Estimated by a model fitted to DFT

Within ML-predicted r2SCAN+rVV10, cubic PdCu₃(100) on top of tetragonal TeO₂(100) (remark: this method failed a lab check: work of separation) is found to have a work of separation of 1 J m⁻². Within ML-predicted r2SCAN+rVV10, CuZn(110) on top of TaSi₂(0001) (remark: this method has passed no lab check, and failed one on pairs that react) is found to have a work of separation of 3.1 J m⁻². body-centered cubic Mo(100) on top of tetragonal CuGaS₂(110) was studied in ML-predicted r2SCAN+rVV10 (remark: this method failed a lab check: work of separation), where its work of separation equals 2.8 J m⁻². trigonal Co₂AlSi₂(011̄1) on top of body-centered cubic Nb(110) was studied in ML-predicted r2SCAN+rVV10, where its work of separation equals 4.2 J m⁻². Within ML-predicted r2SCAN+rVV10, orthorhombic LaRh(010) on top of monoclinic Nb₆C₅(021) is found to have a work of separation of 2.4 J m⁻². Within ML-predicted r2SCAN+rVV10, P21/m Ir4Si5(10-1) on Pm-3m VTc(111) is found to have a work of separation of 4.3 J m⁻². Within ML-predicted r2SCAN+rVV10, orthorhombic Cr₃C₂(001) on top of cubic BaMoO₃(100) is found to have a work of separation of 3.9 J m⁻². Within ML-predicted r2SCAN+rVV10, Fm-3m InTe(100) on I-42m Cu2CdSnTe4(101) (remark: this method failed a lab check: work of separation) is found to have a work of separation of 0.6 J m⁻².